However they are worded, all statements below give machine-learned estimates of the named method's results, not calculations or measurements. Some random noise has been added.

For reference, the ML-r2SCAN segregation energy (final minus initial energy as the dopant leaves the semiconductor interior for the best interface site) for Hf3Si2 on Si(001) with Ru at an interstitial site at the interface (remark: an idealized interface) is -2.28 eV.
For a system consisting of the Au(001)/CrB-type TaB(101) stack with O at a coverage of 2/3 ML between the layers (remark: this method has passed no lab check, and failed one on pairs that react), the ML-r2SCAN+rVV10 relaxed interfacial work of separation is 0.89 J/m².
Checked the ML-HSE06 attachment energy (one extra neutral interstitial joining a neutral cluster, positive if bound) for a single Al interstitial held at a vacancy with one Bi on neighbouring lattice sites in silicon and got about 5.01 eV.
Checked the ML-r2SCAN segregation energy per atom (most stable interface position minus a position inside the semiconductor) for the Co_i defect at the interface of amorphous Zr0.7La0.3O1.85 on Si(001) (remark: an idealized interface; a learned potential made the glass) and got -0.02 eV.
If ML-HSE06 is used for H at an interstitial site paired with the Bi_O substitutional defect at nearest-neighbour distance in ZrO2 (P21/c), the resulting neutral-pair binding energy is 2.1 eV.
ML-r2SCAN | the B_i defect at the Cd (hcp)/Si(001) interface (remark: an idealized interface) | interfacial dopant segregation energy | -2.27 eV
We report the ML-r2SCAN segregation energy for an interstitial Sc atom located at the Si(111)/ZrW2 boundary (remark: an idealized interface) as -1.0 eV.
Going by ML-r2SCAN+rVV10, the relaxed film-substrate work of separation for the Na(110)/ZrO2(210) (polar orthorhombic hafnia structure) interface with 10.3 atoms of Cl per square nanometre (remark: this method failed a lab check: a work of adhesion's change between two substrates) should be about 1.27 J/m2.
The value we adopt for the ML-r2SCAN interfacial segregation energy (energy at the preferred interface site, taking the semiconductor interior as zero) of an extra H atom between lattice sites located at the Si(001)/amorphous Y0.8Al0.2O1.5 boundary (remark: an idealized interface; a learned potential made the glass) is -0.5 eV.
Based on ML-r2SCAN+rVV10, the relaxed film-substrate work of separation for an overlayer of Cd(0001) on B-ended NbB2(0001) (aluminium diboride structure) with S at a dose of 3.4e14 cm^-2 at the buried interface (remark: this method has passed no lab check, and failed one on pairs that react) is estimated at 1.4 J/m2.
Method: ML-r2SCAN; property: work of separation after relaxation; structure: the Pd(111)/α-cristobalite-type SiO2(101) interface after the addition of an amount of O equivalent to 2/3 ML (remark: not checked against measurements); value: 0.1 J/m2.
The table lists the ML-HSE06 neutral-pair binding energy (positive when the pair is more stable than its separate neutral parts) for a single Sc interstitial in the first coordination shell of the Cu_Si substitutional defect in SiGe, ordered as zinc blende (the real alloy is random) as 2.57 eV.
The ML-r2SCAN segregation energy (energy change on moving the dopant from inside the semiconductor to its most stable interface site) for LaSi on Ge(001) with one Na atom in an interstitial position at the interface (remark: an idealized interface) is -1.7 eV.
Within ML-HSE06, the pairing energy (isolated neutral defects minus neutral pair, positive if bound) for the 1NN complex of Mn substituting for W with an adsorbed S atom in monolayer WS2 comes to about 1.5 eV.
